Estimates, from a fitted model

For each compound: ML-estimated coefficient of thermal conductivity [W/(cm K)]; ML-estimated mean atomic volume [Å³]; ML-estimated Debye temperature [K]; ML-estimated elastic modulus [GPa]
GaGeTe3 (R-3), 0.0104 29.8 180 41
GaHo3S6, 0.0172 22.3 290 90
Zn<sub>0.99</sub>Mg<sub>0.01</sub>Se (F-43m, no. 216), 0.109 22.8 270 74
LaTiO3Cl, 0.0233 15.32 380 110
Na4Pr3LuZr6O20, 0.0189 13.58 490 180
Ag<sub>2</sub>I<sub>3</sub>Rb, 0.00164 37.7 95 14
Pb<sub>0.54</sub>Sn<sub>0.46</sub>S, 0.0050 25.1 200 52
SrFMnBiS3, 0.0092 21.7 240 66